Output of a DFT surrogate for possibly hypothetical materials (not first-principles results):

ML-r2SCAN+rVV10 with HSE06 band edges run on GaS (space group R-3m), Br on S's site (remark: further charges may be stable) finished: (0/1−) CTL above the VBM = 1.83 eV
ML-DD-RSH-CAM run on SrMg2P2 (space group P-3m1), P vacancy (remark: further charges may be stable) finished: (0/1−) CTL above the VBM = 2.48 eV